Estimates for ideal, clean interfaces

ML-predicted r2SCAN+rVV10 gives hexagonal WC(101̄0)/tetragonal TiH₂(101) a work of interfacial separation of 3.64 J m-2.
ML-predicted r2SCAN+rVV10 predicts that tetragonal MnF₂(100)/tetragonal SnO₂(100) has a work of interfacial separation of 2.1 J m-2.